K3FTe in Cmcm
functional: ML-DD-r2SCANH with spin-orbit coupling
DD-r²SCANH direct–fundamental gap difference Eg,dir − Eg: 0.011 eV